Recall: the ML-estimated band gap E_g of Ba0.94Ca0.06Mg2Sb2 is 1.1 eV. Recall: the ML-estimated band gap E_g of CsCu3S2 is 1.8 eV. Recall: the ML-estimated band gap E_g of TaCrO3 is 0.60 eV. Recall: the ML-estimated band gap E_g of Rb3NaMo2S8 (P-3m1) is 2.1 eV. Recall: the ML-estimated band gap E_g of Ba0.92Sr0.08O is 4.1 eV. Recall: the ML-estimated band gap E_g of Cs2LiEuF6 is 4.1 eV. Recall: the ML-estimated band gap E_g of Cs2NaFeBr6 is 0.9 eV. Recall: the ML-estimated band gap E_g of Cl0.97O3F0.03 is 5.9 eV.